| compound | symmetry | case | method | defect formation energy [eV] |
|---|---|---|---|---|
| FeCu₇ | Fm-3m, #225 | neutral missing Cu atom, Cu-rich | ML-r²SCAN | 1.1 |
| Ni₂Sb | P4/nmm, #129 | neutral missing Ni atom, Ni-rich | ML-r²SCAN | -0.1 |